Estimates, from a fitted model

For each compound: ML-estimated formation enthalpy [eV per atom]; ML-estimated melting temperature T_m [K]
Si0.2Ge0.8Te: -0.20 798
Ga3Au: -0.16 556
Mn13Pt41 (P63/mcm): -0.36 1880
Ga2NiAu: -0.31 910
Nb2S3: -1.3 1728
Pr2MnAs3: -1.2 1726
FeAg2SnSe4: -0.31 978
NdO6: -1.2 736
GaBrO: -1.7 998
NiSeS4: -0.21 704
B4Rh: -0.21 1788
CaPd: -0.66 1325
SbHO2: -1.2 680
RuBi: 0.17 1295
RbAlH4: -0.29 504
SnS4: -0.30 695
Re3P: -0.21 2373
GdRu: -0.30 1698
HfIr: -1.0 3069
Cr23B6: -0.20 1973
Eu2CN2O2: -2.1 1695
Ga2VB5: -0.25 1651
Cr2Al3: -0.14 1464
BaAlH5: -0.39 899